Values estimated by a neural network for materials that may not exist

P6_3/mmc Ti(0001) deposited on P2_1/m HfS3(001) was studied in ML-r2SCAN+rVV10 (remark: this method failed a lab check), where its separation work equals 3.76 J m-2.
crystalline NbZr on amorphous Al2O3 was studied in ML-r2SCAN (remark: a learned potential made the glass), where its rigid work of separation equals 3.66 J m-2.
Pm-3n Nb3Te(110) deposited on Pm-3m NbRh3(100) was studied in ML-r2SCAN+rVV10 (remark: this method failed a lab check), where its separation work equals 5.46 J m-2.
Within ML-r2SCAN+D4, Sb2Se (space group P-3m1) is found to have a G of 20.9 GPa.
amorphous Si87Al7Sc6 oxynitride with 22% N was studied in an ML model of a learned potential, where its ρ equals 2.53 g/cc.
A neutral vacancy on the C sublattice (VC) in rhombohedral Y6Ti4Ge6W2C3 (space group R-3m, No. 166) (C-rich) was studied in ML-r2SCAN, where its formation energy equals 2.18 eV.
Within ML-r2SCAN with HSE06 band edges, Ta-site Mn (MnTa) in monoclinic yttrium tantalate (space group P2/c, No. 13) (remark: further charges may be stable) is found to have a charge-state transition level (0/−1) referenced to the VBM of 1.89 eV.
the β-AlIn0.5Ga0.5O3/β-Al1.5Ga0.5O3 heterojunction on a (001) β-Al0.75In0.25GaO3 substrate was studied in an ML model of a dielectric-dependent hybrid + SOC (remark: this method failed a lab check), where its conduction band offset ΔE_c (positive if lower in β-AlIn0.5Ga0.5O3) equals 1.12 eV.
The (11-20) surface of BiSbAsTe3SI (space group R3m) (from the bulk band edges) was studied in ML-r2SCAN, where its valence band maximum below the vacuum level equals 5.12 eV.
Within an ML model of a dielectric-dependent hybrid + SOC, the BaHf0.5Ti0.5O3/BaSnO3 heterojunction on a (001) YLuO3 substrate (remark: this method failed a lab check) is found to have a valence band offset ΔE_v (positive if lower in BaSnO3) of 0.45 eV.
Within ML-r2SCAN, monoclinic TiGeRuO6 (space group P2_1, No. 4) is found to have a bulk modulus K of 249 GPa.
Within ML-r2SCAN, rhombohedral TiTaP2 (space group R-3m, No. 166) is found to have a bulk modulus K of 169 GPa.
A (010) slab of orthorhombic LiNb2GaB8 (space group Amm2, No. 38) was studied in ML-r2SCAN, where its surface formation energy equals 1.62 J m-2.
Within ML-r2SCAN, tetragonal PAs2O4 (space group P4_2/mbc, No. 135) is found to have a bulk modulus K of 21.9 GPa.
Within ML-r2SCAN, monoclinic Sr5Ir2Cr5 (space group C2/m, No. 12) is found to have a formation energy of 0.03 eV per atom.
Within ML-r2SCAN, triclinic SrYV2BO7 (space group P1, No. 1) is found to have a m_h* of 7.6 m0.